{"compound": "Ti₃SAg₂C₂", "space_group": "P3m1", "method": "ML-DFT (r2SCAN)", "spectral reflectance R(λ) at 550 nm [%]": 43}
{"compound": "CoIr₂Zn", "space_group": "I4/m", "method": "ML-DFT (r2SCAN)", "spectral reflectance R(λ) at 550 nm [%]": 64}
{"compound": "Lu₃Sb₂S", "space_group": "P3̄m1", "method": "ML-DFT (r2SCAN)", "spectral reflectance R(λ) at 550 nm [%]": 35}
{"compound": "ZrAl9Ni9Ge9O4", "space_group": "I-42m", "method": "ML-DFT (r2SCAN)", "spectral reflectance R(λ) at 550 nm [%]": 49}